# Approximate values from a learned model (not simulated directly)

[ML-r²SCAN] solid solution of iridium in titanium at a temperature of 600 K: grain boundary segregation free energy = -0.5 eV
[ML-r²SCAN] solid solution of gold in aluminum at a temperature of 900 K: grain boundary segregation free energy = -0.4 eV
[ML-r²SCAN] solid solution of bromine in copper at a temperature of 900 K: grain boundary segregation free energy = -1.1 eV
[ML-r²SCAN] solid solution of iridium in gold at a temperature of 850 K: grain boundary segregation free energy = -0.1 eV
[ML-r²SCAN] solid solution of tin in tungsten at a temperature of 450 K: grain boundary segregation free energy = -1.5 eV
[ML-r²SCAN] F in Cu at 400 K: grain boundary segregation free energy = -1.0 eV
[ML-r²SCAN] B-doped hcp-Co at 550 K: grain boundary segregation free energy = -1.3 eV
[ML-r²SCAN] Zn in W at 500 K: grain boundary segregation free energy = -0.9 eV
[ML-r²SCAN] Mn in Cu at 800 K: grain boundary segregation free energy = -0.2 eV
[ML-r²SCAN] solid solution of hafnium in tungsten at a temperature of 400 K: grain boundary segregation free energy = -0.7 eV
[ML-r²SCAN] Se in Al at 400 K: grain boundary segregation free energy = -0.9 eV
[ML-r²SCAN] Tl in Al at 400 K: grain boundary segregation free energy = -0.8 eV